About these data: all values are estimated by a machine-learned model of the named method and are neither calculated nor measured. Some random noise has been added.

Result for the Zr0.6Tm0.4O1.54N0.17/Si (001) interface with interstitial nickel (remark: an idealized interface; a learned potential made the glass), ML-predicted DFT (r2SCAN) level, best-site segregation energy: -2.01 eV.
Here the binding energy (positive if they attract) (between neutral defects) for Ag on Ge's site next to interstitial O in zinc-blende SiGe (F-43m, an ordered alloy) is given by ML-predicted hybrid DFT (HSE06) as 0.84 eV.
[ML-predicted r2SCAN+rVV10] The work of separation after relaxation for In (101)/NbSi2 (0001) with 8.8 atoms of nitrogen per square nanometre between film and substrate (remark: this method has passed no lab check, and failed one on pairs that react) is 0.9 J m⁻².
With ML-predicted hybrid DFT (HSE06), the pair binding energy for neutral pair from neutral constituents (positive if bound) for an antimony–yttrium defect pair (Sb_Ga–Y_Ga) in beta-gallium oxide is 0.2 eV.
This section concerns a single copper interstitial at the interface of Au (fcc) on Si (111) (remark: an idealized interface), whose interface segregation energy (lowest-energy interface site minus semiconductor bulk site) in ML-predicted DFT (r2SCAN) is about -1.33 eV.
Next is the Cu (001)/TiSi-terminated Ti5Si3 (0001) junction incorporating 1.0e15 atoms/cm² of boron (remark: this method has passed no lab check, and failed one on pairs that react), where ML-predicted r2SCAN+rVV10 puts the relaxed film-substrate work of separation at 2.99 J m⁻².
The ML-predicted DFT (r2SCAN) prediction for the dopant segregation energy (positive if the dopant prefers the semiconductor interior to every interface site) of the B_Si substitutional defect at the TiCr2/Si (111) interface (remark: an idealized interface) is -0.7 eV.
Our ML-predicted hybrid DFT (HSE06) estimate of the binding energy Eb (neutral pair from neutral constituents, > 0 is attractive) for a Ni–O defect pair (Ni_Ge–O_Si) in zinc blende SiGe (alloy with ordered site occupancy) is 1.48 eV.
Going by ML-predicted hybrid DFT (HSE06), the binding energy (neutral defects, positive means attraction) for a pair made of an interstitial titanium atom and substitutional hydrogen on the nitrogen site in c-boron nitride should be about 6.1 eV.
The ML-predicted hybrid DFT (HSE06) functional places the binding energy for neutral pair from neutral constituents (> 0 is attractive) for the H–Sc complex (H_{As}–Sc_{i}) in cubic boron arsenide at 3.6 eV.
As for the HfGa3/Si (110) heterointerface hosting boron occupying one Si site (remark: an idealized interface), the segregation energy (dopant energy at the best interface site minus that inside the semiconductor) with ML-predicted DFT (r2SCAN) comes out at about -0.7 eV.
Method: ML-predicted DFT (r2SCAN); property: best-site segregation energy (interface minus semiconductor interior); structure: one gold atom in an interstitial position sitting between the NiSi film and the Ge (110) surface (remark: an idealized interface); value: -2.4 eV.
For interstitial cobalt at an interface site in the In0.8Nb0.2O1.7/Si (001) stack (remark: an idealized interface; a learned potential made the glass), the best-site segregation energy (interface minus semiconductor interior) expected from ML-predicted DFT (r2SCAN) is -1.2 eV.
We report the ML-predicted DFT (r2SCAN) segregation energy (final minus initial energy as the dopant leaves the semiconductor interior for the best interface site) for interstitial hydrogen at the plane of contact between Ir (fcc) and SiGe (110) (remark: an idealized interface) as -1.1 eV.
Within ML-predicted DFT (r2SCAN), the segregation energy per atom (most stable interface position minus a position inside the semiconductor) for Mg0.8Al0.2O1.1 on Si (001) with a single sodium interstitial at the interface (remark: an idealized interface; a learned potential made the glass) comes to -3.2 eV.
For the binding energy (positive if they attract) (between neutral defects) for a pair made of substitutional Fe and substitutional Fe in Si-I, the ML-predicted hybrid DFT (HSE06) value is about 1.2 eV.
